Surrogate-model predictions

| Crystal | Space group | System | Method | Remark | Result |
|---|---|---|---|---|---|
| Ge | - | indium–titanium complex (In_Ge–Ti_Ge) | estimated HSE06 | - | Eb (positive if bound) for neutral pair from neutral constituents 0.02 eV |
| rhombohedral perovskite LaAlO3 | - | lanthanum–vacancy complex (La_O–V_O) | estimated HSE06 | - | Eb (positive if bound) for (La_O–V_O)[0] from La_O[0] + V_O[0] 1.2 eV |
| cubic diamond (C) | - | phosphorus–tellurium complex (P_C–Te_C) | ML-estimated HSE06 | - | Eb (positive if bound) for EF = Ev + Eg/2 -1.54 eV |
| 4H-SiC | - | beryllium–chlorine complex (Be_Si–Cl_i) | ML-predicted HSE06 | - | Eb (positive if bound) for neutral pair from neutral constituents 5.05 eV |
| α-Al2O3 | - | beryllium–lanthanum complex (Be_Al–La_Al) | ML-predicted HSE06 | shallow levels aren't counted | (+1/+2) CTL above the VBM 0.51 eV |
| rutile TiO2 | P42/mnm | Al on Ti's site next to interstitial Fe | estimated HSE06 | - | Eb (positive if bound) for neutral pair from neutral constituents 3.09 eV |
| monoclinic HfO2 | P21/c, monoclinic | arsenic–iron complex (As_O–Fe_i) | surrogate HSE06 | - | Eb (positive if bound) for (As_O–Fe_i)[−1] from As_O[−1] + Fe_i[0] 0.59 eV |
| Mg1 O1 | - | chlorine–nitrogen complex (Cl_i–N_i) | surrogate HSE06 | shallow levels aren't counted | (+1/+2) CTL above the VBM 1.9 eV |
| ceria (CeO2) | - | aluminum–chromium complex (Al_Ce–Cr_i) | surrogate HSE06 | shallow levels aren't counted | (+2/+3) CTL above the VBM 1.71 eV |
| O1 Zn1 | - | gallium–tantalum complex (Ga_Zn–Ta_Zn) | ML-HSE06 | shallow levels aren't counted | (+2/+3) CTL above the VBM 1.78 eV |
| Ga1 N1 | - | carbon–calcium complex (C_N–Ca_Ga) | ML-predicted HSE06 | - | Eb (positive if bound) for (C_N–Ca_Ga)[+2] from C_N[+1] + Ca_Ga[+1] 2.18 eV |
| 2H-MoS2 | P63/mmc | interstitial Mn next to interstitial Mn | ML-estimated HSE06 | shallow levels aren't counted | (+2/+3) CTL above the VBM 0.13 eV |
| 2H-WSe2 | - | gallium–chlorine complex (Ga_W–Cl_i) | estimated HSE06 | - | Eb (positive if bound) for EF = Ev + Eg/2 1.4 eV |
| bixbyite In2O3 | - | hafnium–chlorine complex (Hf_In–Cl_i) | surrogate HSE06 | - | Eb (positive if bound) for n-type limit, EF = Ec -0.2 eV |
| Al1 As1 | - | interstitial ruthenium diffusion, q = +1 | surrogate r²SCAN | - | migration barrier 0.97 eV |
| monoclinic ZrO2 | P21/c | As on Zr's site next to Ca on Zr's site | ML-HSE06 | - | Eb (positive if bound) for (As_Zr–Ca_Zr)[−1] from As_Zr[+1] + Ca_Zr[−2] 0.81 eV |